Estimates, from a fitted model

Columns: ML-estimated θ_D [K]; ML-estimated bulk modulus [GPa]; ML-estimated enthalpy of formation [eV/atom]; ML-estimated average atomic volume [Å³]
LaCu0.4Sb0.05Te1.95 (Pbcm) = 212 53 -1.4 29.9
C2NiSm = 494 150 -0.42 12.67
Ce(CrGe)6 = 445 110 -0.28 15.16
Li2PdBi = 213 63 -0.57 16.80
GeRuSr = 246 51 -0.53 22.8
Hf6Co7Al16 = 434 140 -0.56 14.91
Ag2Pr4Br9O2 = 175 37 -2.2 26.2
ScSrMn2Sb2 = 257 50 -0.73 24.3
K7Mg4Si3P9 = 296 32 -0.69 25.3
Ni15Ir2S15 (Pm-3m) = 370 120 -0.47 14.08
Cr2NdSi2C = 495 140 -0.46 14.31
LuSi = 352 110 -0.9 19.83
EuAg5As3 = 183 65 -0.31 20.1
NbB2Pt2 = 284 270 -0.49 11.87
EuSn5 = 180 47 -0.37 27.5
CaCr2P2 = 385 80 -0.78 16.28